amorphous Zn0.58Ta0.22Hf0.2Ox by ML-r2SCAN+rVV10 (remark: a learned potential made the glass) -> tensile modulus 104 GPa
amorphous Fe–Si–B (69 at.% Fe, 12 at.% Si and 19 at.% B) by ML-r2SCAN (remark: a learned potential made the glass; the modulus is about 15% above a fully relaxed glass's) -> tensile modulus 180 GPa
amorphous Co56Si32Sb12 by ML-r2SCAN (remark: a learned potential made the glass; the modulus is about 15% above a fully relaxed glass's) -> tensile modulus 144 GPa
amorphous Zr46N28Ba15Si11 oxide by ML-r2SCAN+rVV10 (remark: a learned potential made the glass) -> tensile modulus 79 GPa